Predictions of a model fitted to DFT for materials that may not exist:

According to ML-r2SCAN shifted to the HSE06 gap, LaO6SbSi (P-31c) has an onset of direct absorption at 1 per μm of 6.22 eV. At the ML-r2SCAN+rVV10 shifted to the HSE06 gap level, Ge8H20N2NiO6 (P21/c) shows an onset of direct absorption at 1 per μm of 3.93 eV. At the ML-r2SCAN shifted to the HSE06 gap level, lithium ditungstate (Li2W2O7) (P-1) shows an onset of direct absorption at 1 per μm of 5.22 eV. At the ML-r2SCAN shifted to the HSE06 gap level, TlCsPaS3 (P21/m) shows an onset of direct absorption at 1 per μm of 1.82 eV. According to ML-r2SCAN+U+rVV10 shifted to the HSE06 gap, FeSeO2 (C2) has an onset of direct absorption at 1 per μm of 2.50 eV. At the ML-r2SCAN+rVV10 shifted to the HSE06 gap level, Ca4I2BrClF4 (P4mm) shows an onset of direct absorption at 1 per μm of 5.54 eV. According to ML-r2SCAN+rVV10 shifted to the HSE06 gap, C12H12MnN8O2 (P21/c) has an onset of direct absorption at 1 per μm of 3.53 eV. At the ML-r2SCAN shifted to the HSE06 gap level, Ba2CeO6Pb (R-3) shows an onset of direct absorption at 1 per μm of 4.05 eV. According to ML-r2SCAN+rVV10 shifted to the HSE06 gap, BrCdSbTe2 (C2/m) has an onset of direct absorption at 1 per μm of 1.67 eV. At the ML-r2SCAN+rVV10 shifted to the HSE06 gap level, BiHgS4Sb (C2/m) shows an onset of direct absorption at 1 per μm of 2.08 eV. At the ML-r2SCAN shifted to the HSE06 gap level, O24P6SbTa3 (R3) shows an onset of direct absorption at 1 per μm of 3.50 eV. At the ML-r2SCAN shifted to the HSE06 gap level, lead chloride fluoride (PbClF) (P4/nmm) shows an onset of direct absorption at 1 per μm of 5.15 eV. At the ML-r2SCAN+U shifted to the HSE06 gap level, CaLaMnNbO6 (P21) shows an onset of direct absorption at 1 per μm of 3.53 eV. According to ML-r2SCAN shifted to the HSE06 gap, AuFrO8SSe (P-3) has an onset of direct absorption at 1 per μm of 3.46 eV. According to ML-r2SCAN shifted to the HSE06 gap, Al4As4MnSe (R3m) has an onset of direct absorption at 1 per μm of 2.66 eV. According to ML-r2SCAN+rVV10 shifted to the HSE06 gap, C28H32SnN2O4P2Se4 (P-1) has an onset of direct absorption at 1 per μm of 3.09 eV. At the ML-r2SCAN+rVV10 shifted to the HSE06 gap level, Al3Cl18F12Ga2K10Na5 (P212121) shows an onset of direct absorption at 1 per μm of 6.60 eV. According to ML-r2SCAN shifted to the HSE06 gap, BT2 (BaTi2O5) (Pmn21) has an onset of direct absorption at 1 per μm of 4.49 eV. According to ML-r2SCAN shifted to the HSE06 gap, BeGa2S4 (I-42m) has an onset of direct absorption at 1 per μm of 3.56 eV. At the ML-r2SCAN+rVV10 shifted to the HSE06 gap level, H5N9O6Ti5 (P-1) shows an onset of direct absorption at 1 per μm of 2.62 eV. According to ML-r2SCAN shifted to the HSE06 gap + spin-orbit coupling, barium diiodide (BaI2) (P-3m1) has an onset of direct absorption at 1 per μm of 4.47 eV. At the ML-r2SCAN shifted to the HSE06 gap level, FeH6Na2Rh (P-3m1) shows an onset of direct absorption at 1 per μm of 1.98 eV. According to ML-r2SCAN shifted to the HSE06 gap, F6MgRh (P312) has an onset of direct absorption at 1 per μm of 2.35 eV. According to ML-r2SCAN+U shifted to the HSE06 gap, CoO30Sr4Ta10 (P-62c) has an onset of direct absorption at 1 per μm of 4.58 eV.